Estimated by a model fitted to DFT

{"compound": "corundum (Al2O3)", "system": "Ag substituting for Al next to C occupying one O site", "method": "ML-estimated HSE06", "neutral complex dissociation energy [eV]": 5.54}